Properties predicted by machine learning for possibly hypothetical materials

When the Nb2O5(100)/CsS(011) heterojunction is calculated with ML-r²SCAN+rVV10 with HSE06 band edges, the valence offset (film less substrate) is -3.59 eV.